Properties predicted by machine learning for real and hypothetical materials:

La$_{4}$TaN$_{5}$ (space group #79) by ML-r²SCAN -> B$_{0}$ 133 GPa
MoN on AlGaAs2(001) by ML-r2SCAN with HSE06 band edges (remark: this method failed a lab check) -> electron barrier height 1.02 eV
Pbca zinc monoarsenide (100) deposited on F$\bar{4}$3m indium arsenide (110), fit 3 by ML-r2SCAN+rVV10 with HSE06 band edges -> barrier height for holes going from ZnAs to InAs 0.24 eV
Pm$\bar{3}$m tetrairon nitride (110) contact on Cmcm CaPtO$_{3}$(011) by ML-r2SCAN+rVV10 with HSE06 band edges (remark: this method failed a lab check) -> electron barrier height 1.72 eV
Ca$_{2}$Sc$_{2}$O$_{4}$(CO$_{3}$) (space group #5) by ML-HSE -> predicted band-gap energy 5.67 eV
Lu3Ni on amorphous Al2O3 with 2 O/nm² between them by ML-r²SCAN (remark: a learned potential made the glass; this method failed a lab check) -> effective work function of the metal on the dielectric 3.33 eV
Ca$_{3}$SeF$_{3}$ (space group #148), calculated at 300 K by ML-r²SCAN -> lattice contribution to thermal conductivity in the isotopically pure limit 3.7 W/m·K
CaSnO3/LaAl0.5Y0.5O3 on SrTiO3(001) by an ML model of a dielectric-dependent hybrid + SOC (remark: this method failed a lab check) -> barrier height for holes going from CaSnO$_{3}$ to LaAl$_{0.5}$Y$_{0.5}$O$_{3}$ -0.75 eV
platinum disulfide monolayer in contact with palladium ditelluride by ML-r2SCAN+rVV10 with HSE06 band edges (remark: this method failed a lab check) -> electron barrier height 0.74 eV
Yb$_{2}$Sb$_{5}$TeSe$_{6}$ (space group #63) by ML-GGA-PBEsol -> predicted band-gap energy 0.00 eV
LaY2ErGa4S12 (space group P-1) by ML-r²SCAN (remark: 4f levels left out) -> predicted band-gap energy 2.48 eV
WNi$_{4}$/germanium(111) Schottky contact by ML-r²SCAN -> interfacial energy σ 0.34 J m⁻²